Neural-network predictions for possibly hypothetical materials

With ML-r2SCAN+U, with HSE06's ε∞, we obtain for TiSO4 (P1) a static dielectric constant κ of 13.0.
Calculations on a neutral silver vacancy defect in Cs2AgBr (P4/mmm) (Ag-rich limit) with ML-r2SCAN+rVV10 yield an E_f of -0.01 eV.
With ML-r2SCAN meta-GGA, we obtain for Mn2Al3Si2 (I4/mmm) a G-modulus of 110 GPa.
Calculations on the PdGe–GaAs (100) interface with ML-r2SCAN meta-GGA yield an interfacial energy of 0.90 J m⁻².
With ML-r2SCAN meta-GGA, we obtain for Ca4PdAl3 (Pmm2) a plasma frequency of 3.55 eV.
With ML-r2SCAN+U, we obtain for Ba2CoO4 (P2_1/c) an effective mass of holes of 16.8 m_0.
With ML-r2SCAN meta-GGA, we obtain for Ca3ZnGeN4 (001) (Pnna) a surface energy of 1.15 J m⁻².
With ML-r2SCAN meta-GGA, we obtain for Sc2Pd9Ag (P4/mmm) an estimated electronic band gap of 0.00 eV.
With ML-r2SCAN meta-GGA, we obtain for the interface between Bi and a-ZrO2 (remark: a learned potential made the glass; this method failed a lab check) an effective work function of 4.38 eV.
Calculations on the CuZn (110)/single-layer ZrNCl contact with ML-r2SCAN+rVV10 with HSE06 band edges (remark: this method failed a lab check) yield a ΦBn of 0.26 eV.
Calculations on a single zirconium impurity atom in Sn (Fd-3m) with ML-r2SCAN meta-GGA yield an E_sol relative to the pure solute element of 1.67 eV.
With ML-r2SCAN+rVV10, we obtain for NaSiTe (10-11) (P6_3) an ionisation energy of 4.24 eV.
Calculations on monolayer HfS2 on TiC(100) with ML-r2SCAN+rVV10 yield a work per unit area to rigidly separate the interface of 0.53 J m⁻².
With ML-PBEsol + spin-orbit coupling, we obtain for Hf6Zn4In2CuN6 (Pmmm) an electrical resistivity at 300 K of 23.5 μΩ·cm.
Calculations on MgNbNi2 (P4/mmm) with ML-r2SCAN meta-GGA yield an E_f of -0.12 eV per atom.
Calculations on Dy2Se2S (101) (Pnma) with ML-r2SCAN+rVV10 yield a surface energy of 0.76 J m⁻².
Calculations on 2L-ZnSO3(H2O) with ML-r2SCAN+rVV10 (remark: this method failed a lab check) yield a work of separation of 0.365 J m⁻².
Calculations on the Ir (111)/single-layer SnSe2 contact with ML-r2SCAN+rVV10 with HSE06 band edges (remark: this method failed a lab check) yield a ΦBn of 0.11 eV.
Calculations on Zn2InAlS5 (P3m1) with ML-HSEsol (remark: without LO-TO splitting) yield a maximum zone-center phonon frequency (no LO-TO splitting) of 484 1/cm.
Calculations on Fe2CrV3O12 (P-1) with ML-r2SCAN+U (remark: without LO-TO splitting) yield a maximum zone-center phonon frequency (no LO-TO splitting) of 961 1/cm.
With ML-r2SCAN meta-GGA, we obtain for the interface between Ti3Tc and a-Al2O3 (remark: a learned potential made the glass) an unrelaxed Wad of 3.58 J m⁻².
Calculations on amorphous Si85B15 oxynitride with 51% N with ML-r2SCAN meta-GGA (remark: a learned potential made the glass) yield a static dielectric constant of 5.82.
Calculations on Pt2Si (101) (ThH2 structure) with an Ir (001) overlayer with ML-r2SCAN+rVV10 (remark: this method failed a lab check) yield a work of separation of 3.70 J m⁻².
Calculations on Ag2HgSnSeS3 (P1) with ML-HSEsol yield an estimated electronic band gap of 1.12 eV.